Surrogate-model predictions

At the ML-predicted HSE06 level, Zn on Sc's site next to interstitial Mn in cubic Sc2O3 (space group Ia-3) shows an E<sub>bind</sub> for Zn<sub>Sc</sub> (q = -1) + Mn<sub>i</sub> (q = +2) ⇌ (Zn<sub>Sc</sub>-Mn<sub>i</sub>) (q = +1) (positive = bound) of 1.4 eV.
At the estimated HSE06 level, a complex of a germanium-on-gallium substitution and a hafnium-on-gallium substitution in alpha-GaN shows an E<sub>bind</sub> for neutral pair from neutral constituents (positive = bound) of -0.43 eV.
At the ML-predicted HSE06 level, Al on Zn's site next to Mg on Ga's site in InGaZnO4 (space group P2/m) (an ordered alloy) shows an E<sub>bind</sub> for Al<sub>Zn</sub> (q = +1) + Mg<sub>Ga</sub> (q = -1) ⇌ (Al<sub>Zn</sub>-Mg<sub>Ga</sub>) (q = 0) (positive = bound) of 0.41 eV.
According to surrogate HSE06, a complex of a carbon-on-nitrogen substitution and an indium-on-silicon substitution in β-Si<sub>3</sub>N<sub>4</sub> has an E<sub>bind</sub> for E<sub>F</sub> = E<sub>v</sub> + E<sub>g</sub>/2 (positive = bound) of -0.84 eV.
At the surrogate HSE06 level, a complex of hafnium on the zirconium site and an yttrium-on-hafnium substitution in monoclinic ordered Hf<sub>0.5</sub>Zr<sub>0.5</sub>O<sub>2</sub> (space group Pc) (an ordered alloy) shows an E<sub>bind</sub> for n-type limit, E<sub>F</sub> = E<sub>c</sub> (positive = bound) of -0.1 eV.
According to ML-estimated HSE06, a complex of a manganese-on-copper substitution and chromium in an interstitial position in cuprite Cu<sub>2</sub>O has an E<sub>bind</sub> for n-type limit, E<sub>F</sub> = E<sub>c</sub> (positive = bound) of 0.54 eV.
According to ML-estimated HSE06, a complex of an aluminum-on-tungsten substitution and an iodine-on-sulfur substitution in tungstenite (WS<sub>2</sub>) (space group P6<sub>3</sub>/mmc) has an E<sub>bind</sub> for n-type limit, E<sub>F</sub> = E<sub>c</sub> (positive = bound) of 1.71 eV.
At the ML-HSE06 level, C on O's site next to Sn on Al's site in alpha-Al2O3 (space group R-3c) shows an E<sub>bind</sub> for C<sub>O</sub> (q = -1) + Sn<sub>Al</sub> (q = +1) ⇌ (C<sub>O</sub>-Sn<sub>Al</sub>) (q = 0) (positive = bound) of 1.76 eV.
At the ML-estimated HSE06 level, a complex of a cadmium-on-hafnium substitution and fluorine in an interstitial position in baddeleyite-type HfO<sub>2</sub> shows an E<sub>bind</sub> for n-type limit, E<sub>F</sub> = E<sub>c</sub> (positive = bound) of -0.08 eV.
At the ML-estimated HSE06 level, a complex of a germanium-on-zirconium substitution and an indium-on-zirconium substitution in monoclinic ZrO<sub>2</sub> shows an E<sub>bind</sub> for Ge<sub>Zr</sub> (q = +1) + In<sub>Zr</sub> (q = 0) ⇌ (Ge<sub>Zr</sub>-In<sub>Zr</sub>) (q = +1) (positive = bound) of 0.42 eV.
According to surrogate HSE06, a complex of a tellurium-on-selenium substitution and a tungsten monovacancy in 2H-WSe<sub>2</sub> has an E<sub>bind</sub> for Te<sub>Se</sub> (q = 0) + V<sub>W</sub> (q = 0) ⇌ (Te<sub>Se</sub>-V<sub>W</sub>) (q = 0) (positive = bound) of 0.62 eV.
According to ML-estimated HSE06, a complex of a manganese-on-aluminum substitution and an aluminum monovacancy in rhombohedral LaAlO<sub>3</sub> has an E<sub>bind</sub> for Mn<sub>Al</sub> (q = +2) + V<sub>Al</sub> (q = +1) ⇌ (Mn<sub>Al</sub>-V<sub>Al</sub>) (q = +3) (positive = bound) of 0.16 eV.